1. Cr3Ga3SnTe10 [P21, #4]: ML-r²SCAN+rVV10 modulus of elasticity in shear 18.2 GPa
2. FeAl3Si2(001) on RbI(100): ML-r²SCAN+rVV10 with HSE06 band edges (remark: this method failed a lab check) Φ_Bn 1.49 eV
3. K12Ag5BiCuTa5Te24 [F222, #22]: ML-HSE06 estimated energy gap 0.73 eV
4. SrAl9S2Sb7Te [R3m]: ML-r2SCAN B_0 51.4 GPa
5. Rb5Ta2Nb3O10F10(001) slab [I4/m, #87]: ML-r2SCAN VBM depth below vacuum 5.20 eV
6. SnTa2O6F2 [P-3, #147]: ML-r²SCAN+rVV10 CBM effective mass 1.29 mₑ
7. CaMn6SnB6O19 [P21/c, #14]: ML-r2SCAN (remark: without LO-TO splitting) maximum zone-center phonon frequency (no LO-TO splitting) 1384 1/cm
8. CuZn(110) on Mo2C(101) (ζ-Fe2N structure): ML-r²SCAN+rVV10 (remark: this method failed a lab check) reversible work per unit area to separate the interface into two free surfaces 3.09 J/m2
9. CdSe [I4mm, #107]: ML-r²SCAN+rVV10 CBM effective mass 0.139 mₑ
10. amorphous W0.62Co0.33Ti0.05: ML-r2SCAN (remark: a learned potential made the glass; the modulus is about 15% above a fully relaxed glass's) elastic modulus 201 GPa
11. amorphous Ta0.39Ti0.23Si0.2Te0.18O2.195: ML-r²SCAN+rVV10 (remark: a learned potential made the glass) formation energy per atom (E_form) -2.74 eV atom⁻¹
12. monolayer GeS on 1T-TaS2: ML-r²SCAN+rVV10 with HSE06 band edges (remark: this method failed a lab check) Φ_Bn 1.94 eV
13. CdZnO (Cd fraction 0.125)/Mg0.375Cd0.0625Zn0.5625O heterostructure, strained to ZnO (10−10): ML-HSE06 + SOC (remark: this method failed a lab check) valence band lineup (first layer measured from the second layer) 0.38 eV
14. Ce(111) on PbF2(110) (fluorite structure): ML-r²SCAN+rVV10 with HSE06 band edges Φ_Bn 1.71 eV
15. amorphous C-H-Si-N (22 at.% H, 9 at.% Si and 8 at.% N, balance C, 2.161 g/cc): ML-r²SCAN+rVV10 (remark: a learned potential made the glass) formation energy per atom (E_form) 0.15 eV atom⁻¹
16. Sr4GeTa3O12(411) slab [Im-3m, #229]: ML-r2SCAN surface energy per unit area 0.97 J/m2
17. EuReO4 [Cmcm], (001) surface: ML-r2SCAN DFT-r2SCAN adsorption energy of atomic hydrogen -0.68 eV
18. amorphous Sn0.46Zn0.36Ga0.18O1.55: ML-r²SCAN+rVV10 (remark: a learned potential made the glass) formation energy per atom (E_form) -1.75 eV atom⁻¹
19. Li5SbO5 [C2/m, #12]: ML-r2SCAN total (electronic + ionic) dielectric constant 12.4
20. amorphous Zr56N35H9 at 3.087 g/cm³: ML-r²SCAN+rVV10 (remark: a learned potential made the glass) formation energy per atom (E_form) -0.93 eV atom⁻¹
21. Na2NiVF7 [Imma]: ML-r²SCAN+U and HSE06 ion-clamped dielectric constant 2.12
22. ScAl7P8 [P3m1, #156]: ML-r2SCAN hole effective mass m_p* 1.07 mₑ
23. amorphous Sb40Se25S18Te17: ML-r²SCAN with HSE06's shift (remark: a learned potential made the glass; this method failed a lab check) estimated Tauc band gap 1.18 eV
24. LiCuCO3 [P21/c, #14], H_i: ML-r²SCAN with HSE06 band edges (remark: further charges may be stable) charge-state transition level (0/1+) referenced to the VBM 0.70 eV